Formula & Space group & Case & Functional & Remark & Result \\
\hline
Sc₂Ra₃O₆ & Cmce, No. 64 & - & ML-DFT-r2SCAN & - & electronic dielectric permittivity ε_el (r2SCAN meta-GGA) 4.08 \\
(112̄0) InGeS₃ surface & R3̄, No. 148 & - & ML-r2SCAN+rVV10 & - & ionisation energy 6.12 eV \\
PtTl₈Nb₄Ti₃Ca₈ & Amm2, No. 38 & - & ML-DFT-r2SCAN & - & bare plasma frequency ω_pl 1.63 eV \\
Bi₈GdGe₇SbTe₁₉ & Cm, No. 8 & - & ML-DFT-HSE06 & - & estimated bandgap 0.81 eV \\
a-Al₂O₃/crystalline InN interface, with 7 interfacial O atoms per nm² & - & - & ML-DFT-r2SCAN & a learned potential made the glass & unrelaxed work of separation 2.47 J/m² \\
alpha-AlCuCl₄ & - & S substitutional on Cl & ML-r2SCAN with HSE06 band edges & further charges may be stable & (0/-) defect level above the top of the valence band 2.09 eV \\
VPt/AlGaSb₂ (001) interface & - & - & ML-r2SCAN with HSE06 band edges & this method failed a lab check & n-SBH 0.58 eV \\
(010) CdNaPO₄ surface & Cmcm, No. 63 & from the bulk band edges & ML-DFT-r2SCAN & - & ionisation energy 7.40 eV \\